Estimates from a network trained on simulations for real and hypothetical materials (not calculations):

With ML-r²SCAN+rVV10 with HSE06 band edges, we obtain for a Cu-site vacancy (V_Cu) in Cu₄Re₆Te₃S₈ [#167] (optimal growth conditions for forming the defect) (remark: further charges may be stable) an energy of defect formation with the Fermi level at the gap centre of 0.2 eV. Calculations on Cu-site Er in Cu2BeSnTe4 [I-4] (in the growth that favours it most) with ML-r²SCAN with HSE06 band edges (remark: further charges may be stable) yield an energy of defect formation with the Fermi level at the gap centre of 2.7 eV. With an ML model of the study of a defect (r²SCAN, against HSE06's band edges, with one trapped carrier's self-interaction removed), we obtain for the H interstitial (Hᵢ) in calcium metaniobate [#14] (remark: further charges may be stable) a defect formation energy at mid-gap under the most favorable growth conditions of -0.5 eV. Calculations on Si on the S site (Si_S) in BiSiS₃ [#148] (optimal growth conditions for forming the defect) with ML-r²SCAN with HSE06 band edges (remark: further charges may be stable) yield an energy of defect formation with the Fermi level at the gap centre of 2.5 eV.